These calculated values have been blurred a little, so none is exact

approximate DFT-r2SCAN run on rhombohedral lithium metatantalate [R3c, #161], vacancy-mediated F diffusion on the O sublattice, +1 charge state finished: energy barrier for migration in at least the [1 2 -1] direction = 2.13 eV
approximate DFT-HSE06 run on InP (indium monophosphide), Ni interstitial migration, neutral finished: migration energy (Em) for three-dimensional transport = 0.43 eV
approximate DFT-r2SCAN run on fluorite-type calcium difluoride [Fm-3m, #225], Li interstitial migration, +1 charge state finished: migration energy (Em) for three-dimensional transport = 1.07 eV
approximate DFT-r2SCAN run on 3C-carborundum [F-43m, #216], Be interstitial migration, +2 charge state finished: migration energy (Em) for three-dimensional transport = 2.42 eV
approximate DFT-r2SCAN run on MoS2 [P63/mmc], Na migration by the interstitial mechanism, bulk 2H, charge +1 (remark: r2SCAN's barrier changed by -0.16 eV from the smaller supercell to the larger, so it may not be converged in the cell's size) finished: E_mig within the (0 0 1) plane = 1.35 eV
approximate DFT-r2SCAN run on β-gallium sesquioxide [C2/m, #12], Cu interstitial migration, +1 charge state finished: migration barrier along [0 1 0] = 0.23 eV
approximate DFT-HSE06 run on AlN [P63mc], Hf migration by the vacancy mechanism, wurtzite, on Al's site, paired with a vacancy of Al, charge -2 finished: migration energy (Em) for three-dimensional transport = 2.7 eV
approximate DFT-r2SCAN run on GaAs (gallium monoarsenide), vacancy-mediated Ti diffusion on the Ga sublattice, -2 charge state finished: migration energy (Em) for three-dimensional transport = 1.91 eV